# Neural-network predictions (not calculations)

We ran ML-HSE06 with spin–orbit coupling on the junction between In<sub>0.6875</sub>Al<sub>0.25</sub>Ga<sub>0.0625</sub>P and Cd<sub>0.125</sub>Mg<sub>0.875</sub>S<sub>0.5</sub>Se<sub>0.5</sub> (substrate: InP(001)) (remark: this method failed a lab check) and found that its hole barrier from the first layer into the second is 1.32 eV.
When the junction between GaSb<sub>0.25</sub>As<sub>0.75</sub> and In<sub>0.125</sub>Al<sub>0.125</sub>Ga<sub>0.75</sub>As<sub>0.8125</sub>P<sub>0.1875</sub> (substrate: GaAs(001)) is calculated with ML-HSE06 with spin–orbit coupling (remark: this method failed a lab check), the hole barrier from the first layer into the second is 0.50 eV.
When the junction between In<sub>0.625</sub>Ga<sub>0.375</sub>As<sub>0.625</sub>P<sub>0.375</sub> and In<sub>0.125</sub>Al<sub>0.875</sub>As<sub>0.5</sub>Sb<sub>0.5</sub> (substrate: GaAs<sub>0.0625</sub>Sb<sub>0.9375</sub>(001)) is calculated with ML-HSE06 with spin–orbit coupling (remark: this method failed a lab check), the hole barrier from the first layer into the second is 0.02 eV.
We ran ML-HSE06 with spin–orbit coupling on the junction between Si and Ge<sub>0.53125</sub>Si<sub>0.46875</sub> (substrate: Si<sub>0.03125</sub>Ge<sub>0.96875</sub>(110)) (remark: this method failed a lab check) and found that its hole barrier from the first layer into the second is -0.27 eV.
When the junction between AlP<sub>0.8125</sub>As<sub>0.1875</sub> and Si (substrate: Ge(110)) is calculated with ML-HSE06 with spin–orbit coupling (remark: this method failed a lab check), the hole barrier from the first layer into the second is -0.74 eV.
When the junction between In<sub>0.4375</sub>Al<sub>0.5625</sub>As<sub>0.4375</sub>P<sub>0.5625</sub> and AlAs (substrate: In<sub>0.423</sub>Ga<sub>0.577</sub>As(110)) is calculated with ML-HSE06 with spin–orbit coupling (remark: this method failed a lab check), the hole barrier from the first layer into the second is -0.04 eV.
We ran ML-HSE06 with spin–orbit coupling on the junction between Al<sub>0.125</sub>Ga<sub>0.875</sub>As<sub>0.375</sub>P<sub>0.625</sub> and Zn<sub>0.5</sub>Cd<sub>0.5</sub>Se<sub>0.375</sub>Te<sub>0.625</sub> (substrate: InAs(001)) (remark: this method failed a lab check) and found that its hole barrier from the first layer into the second is 0.38 eV.
We ran ML-HSE06 with spin–orbit coupling on the junction between GaSb<sub>0.75</sub>As<sub>0.25</sub> and In<sub>0.4375</sub>Al<sub>0.5</sub>Ga<sub>0.0625</sub>As<sub>0.375</sub>P<sub>0.625</sub> (substrate: GaAs(110)) (remark: this method failed a lab check) and found that its hole barrier from the first layer into the second is 1.40 eV.
We ran ML-HSE06 with spin–orbit coupling on the junction between GaSb<sub>0.75</sub>As<sub>0.25</sub> and GaP<sub>0.0625</sub>As<sub>0.9375</sub> (substrate: GaAs(001)) (remark: this method failed a lab check) and found that its hole barrier from the first layer into the second is 0.95 eV.
When In0.1875Ga0.8125As0.625Sb0.375/In0.6875Al0.3125As0.25P0.75 on AlAs0.4375Sb0.5625(001) is calculated with ML-HSE06 with spin–orbit coupling (remark: this method failed a lab check), the hole barrier from the first layer into the second is 0.69 eV.
We ran ML-HSE06 with spin–orbit coupling on the junction between GaAs and In<sub>0.5</sub>Ga<sub>0.5</sub>P<sub>0.625</sub>Sb<sub>0.375</sub> (substrate: InP(110)) (remark: this method failed a lab check) and found that its hole barrier from the first layer into the second is -0.06 eV.
When the junction between Al<sub>0.625</sub>Ga<sub>0.375</sub>As<sub>0.9375</sub>P<sub>0.0625</sub> and AlAs (substrate: InP(001)) is calculated with ML-HSE06 with spin–orbit coupling (remark: this method failed a lab check), the hole barrier from the first layer into the second is 0.22 eV.
We ran ML-HSE06 with spin–orbit coupling on the junction between Al<sub>0.25</sub>In<sub>0.75</sub>P and Al<sub>0.6875</sub>Ga<sub>0.3125</sub>As<sub>0.75</sub>P<sub>0.25</sub> (substrate: In<sub>0.3125</sub>Al<sub>0.6875</sub>As<sub>0.875</sub>P<sub>0.125</sub>(001)) (remark: this method failed a lab check) and found that its hole barrier from the first layer into the second is -0.25 eV.
When the junction between In<sub>0.9375</sub>Ga<sub>0.0625</sub>As<sub>0.5625</sub>Sb<sub>0.4375</sub> and InP (substrate: GaSb(001)) is calculated with ML-HSE06 with spin–orbit coupling (remark: this method failed a lab check), the hole barrier from the first layer into the second is 0.66 eV.
When the junction between Zn<sub>0.5</sub>Mg<sub>0.5</sub>Se<sub>0.5</sub>Te<sub>0.5</sub> and MgSe<sub>0.625</sub>S<sub>0.375</sub> (substrate: InP(110)) is calculated with ML-HSE06 with spin–orbit coupling (remark: this method failed a lab check), the hole barrier from the first layer into the second is 1.33 eV.
We ran ML-HSE06 with spin–orbit coupling on the junction between Cd<sub>0.5625</sub>Hg<sub>0.4375</sub>S and Si<sub>0.4375</sub>Ge<sub>0.4375</sub>Sn<sub>0.125</sub> (substrate: In<sub>0.75</sub>Al<sub>0.25</sub>As(001)) (remark: this method failed a lab check) and found that its hole barrier from the first layer into the second is -1.27 eV.
When In0.375Ga0.625P0.25Sb0.75/InAs0.8125P0.1875 on GaSb(001) is calculated with ML-HSE06 with spin–orbit coupling (remark: this method failed a lab check), the hole barrier from the first layer into the second is 0.50 eV.
When the junction between Zn<sub>0.8125</sub>Hg<sub>0.1875</sub>Se and In<sub>0.125</sub>Al<sub>0.875</sub>P<sub>0.875</sub>Sb<sub>0.125</sub> (substrate: GaAs(001)) is calculated with ML-HSE06 with spin–orbit coupling (remark: this method failed a lab check), the hole barrier from the first layer into the second is -0.21 eV.
We ran ML-HSE06 with spin–orbit coupling on GaAs0.3125Sb0.6875/Zn0.4375Cd0.5625S0.6875Te0.3125 on InAs(001) (remark: this method failed a lab check) and found that its hole barrier from the first layer into the second is 0.98 eV.
We ran ML-HSE06 with spin–orbit coupling on the junction between GaSb and GaSb<sub>0.8125</sub>As<sub>0.1875</sub> (substrate: CdSe(110)) (remark: this method failed a lab check) and found that its hole barrier from the first layer into the second is 0.04 eV.
We ran ML-HSE06 with spin–orbit coupling on the junction between In<sub>0.375</sub>Al<sub>0.625</sub>As<sub>0.1875</sub>Sb<sub>0.8125</sub> and InSb<sub>0.5</sub>As<sub>0.5</sub> (substrate: InP(001)) (remark: this method failed a lab check) and found that its hole barrier from the first layer into the second is -0.12 eV.
When the junction between In<sub>0.625</sub>Al<sub>0.375</sub>As<sub>0.9375</sub>Sb<sub>0.0625</sub> and AlSb (substrate: InAs(110)) is calculated with ML-HSE06 with spin–orbit coupling (remark: this method failed a lab check), the hole barrier from the first layer into the second is -0.31 eV.
We ran ML-HSE06 with spin–orbit coupling on the junction between Al<sub>0.5</sub>In<sub>0.5</sub>As and Cd<sub>0.6875</sub>Mg<sub>0.3125</sub>S<sub>0.75</sub>Te<sub>0.25</sub> (substrate: InP(001)) (remark: this method failed a lab check) and found that its hole barrier from the first layer into the second is 0.58 eV.
We ran ML-HSE06 with spin–orbit coupling on the junction between Ga<sub>0.75</sub>Al<sub>0.25</sub>As and In<sub>0.0625</sub>Al<sub>0.6875</sub>Ga<sub>0.25</sub>As<sub>0.0625</sub>P<sub>0.75</sub>Sb<sub>0.1875</sub> (substrate: Ge(001)) (remark: this method failed a lab check) and found that its hole barrier from the first layer into the second is 0.20 eV.
When the junction between Hg<sub>0.0625</sub>Cd<sub>0.5</sub>Mg<sub>0.4375</sub>S<sub>0.125</sub>Se<sub>0.75</sub>Te<sub>0.125</sub> and Al<sub>0.375</sub>In<sub>0.625</sub>P (substrate: In<sub>0.0625</sub>Ga<sub>0.9375</sub>As(001)) is calculated with ML-HSE06 with spin–orbit coupling (remark: this method failed a lab check), the hole barrier from the first layer into the second is -0.11 eV.
When the junction between Ga<sub>0.125</sub>In<sub>0.875</sub>As and Al<sub>0.5625</sub>In<sub>0.4375</sub>As (substrate: In<sub>0.25</sub>Al<sub>0.75</sub>Sb(001)) is calculated with ML-HSE06 with spin–orbit coupling (remark: this method failed a lab check), the hole barrier from the first layer into the second is 0.13 eV.
We ran ML-HSE06 with spin–orbit coupling on InP/InAs0.75P0.25 on InP(110) (remark: this method failed a lab check) and found that its hole barrier from the first layer into the second is -0.50 eV.
When the junction between Ga<sub>0.5625</sub>In<sub>0.4375</sub>Sb and Ga<sub>0.75</sub>Al<sub>0.25</sub>Sb (substrate: InAs(001)) is calculated with ML-HSE06 with spin–orbit coupling (remark: this method failed a lab check), the hole barrier from the first layer into the second is 0.26 eV.
We ran ML-HSE06 with spin–orbit coupling on the junction between MgTe<sub>0.625</sub>S<sub>0.375</sub> and Mg<sub>0.75</sub>Hg<sub>0.25</sub>Te (substrate: MgS<sub>0.0625</sub>Te<sub>0.9375</sub>(001)) (remark: this method failed a lab check) and found that its hole barrier from the first layer into the second is -0.35 eV.
When the junction between In<sub>0.4375</sub>Ga<sub>0.5625</sub>P<sub>0.3125</sub>Sb<sub>0.6875</sub> and Cd<sub>0.5625</sub>Zn<sub>0.4375</sub>Se (substrate: GaSb(001)) is calculated with ML-HSE06 with spin–orbit coupling (remark: this method failed a lab check), the hole barrier from the first layer into the second is 1.13 eV.
When the junction between In<sub>0.875</sub>Al<sub>0.125</sub>As<sub>0.5</sub>P<sub>0.5</sub> and Ga<sub>0.0625</sub>Al<sub>0.9375</sub>As (substrate: In<sub>0.25</sub>Al<sub>0.75</sub>As(001)) is calculated with ML-HSE06 with spin–orbit coupling (remark: this method failed a lab check), the hole barrier from the first layer into the second is 0.29 eV.
When the junction between P<sub>0.125</sub>Si<sub>0.875</sub> and Mg<sub>0.4375</sub>Cd<sub>0.5625</sub>S (substrate: GaAs(001)) is calculated with ML-HSE06 with spin–orbit coupling (remark: this method failed a lab check), the hole barrier from the first layer into the second is 1.65 eV.